# Neural-network predictions for materials that may not exist (not calculations)

- Sc20H36Cl2CuN12O8 [No. 2]: ML-r2SCAN+rVV10 effective mass of holes 14 m_0
- H16C18BrN3O [No. 43]: ML-r2SCAN+rVV10 effective mass of holes 9 m_0
- BaFeO2(VO3)2 [No. 8]: ML-r2SCAN+rVV10 effective mass of holes 5 m_0
- Ba4Ga11O20F [Cmc21]: ML-r²SCAN effective mass of holes 13 m_0
- Cs3NpSe4 [No. 65]: ML-r2SCAN+rVV10 effective mass of holes 2.8 m_0
- Gd4Ga2O9 [No. 14]: ML-r2SCAN+U effective mass of holes 10 m_0
- Cs12Br13 [No. 165]: ML-r2SCAN+rVV10 effective mass of holes 10 m_0
- NiAs2O4 [No. 135]: ML-r2SCAN+U effective mass of holes 2.7 m_0
- Sc2TeSe2 [P-421c]: ML-r2SCAN+rVV10, averaged at 300 K average hole effective mass 0.4 m_0
- SrCd2Sb2Pb4O12 [No. 2]: ML-r²SCAN effective mass of holes 2.5 m_0
- Ba2Cd3CuCl12 [No. 1]: ML-r2SCAN+U+rVV10 effective mass of holes 9 m_0
- K2VO2(PO4) [No. 14]: ML-r²SCAN effective mass of holes 30 m_0
- Cu4O(AsO4)2 [P-1]: ML-r2SCAN+U effective mass of holes 10 m_0
- Ca5Si3O13 [Pmn21]: ML-r²SCAN effective mass of holes 10 m_0
- Rb3TiW2Cl12O3 [No. 2]: ML-r2SCAN+U+rVV10 effective mass of holes 13 m_0
- LiCoPO4 (lithium cobalt(II) phosphate) [No. 25]: ML-r2SCAN+U effective mass of holes 7 m_0
- Ba2O(SO4) [No. 140]: ML-r²SCAN effective mass of holes 1.9 m_0
- BaTiGeO5 [No. 4]: ML-r²SCAN effective mass of holes 4 m_0
- ordered K2ZnSn0.5Ge0.5 [No. 38]: ML-r²SCAN effective mass of holes 0.9 m_0
- BaGaBi [No. 156]: ML-r2SCAN+rVV10 effective mass of holes 0.23 m_0
- ordered BeSn0.5Ge0.5As2 [No. 82]: ML-r²SCAN effective mass of holes 0.31 m_0
- PbGe2O6 [No. 150]: ML-r²SCAN effective mass of holes 6 m_0
- K2Ba3In2GeW2O15 [P-1]: ML-r²SCAN effective mass of holes 5 m_0
- LiPbPuO5 [No. 15]: ML-r²SCAN effective mass of holes 3.0 m_0